1. bismuth copper lanthanum oxide (BiCu3La2O6) (No. 167): ML-HSE06 hybrid DFT estimated least direct gap 2.94 eV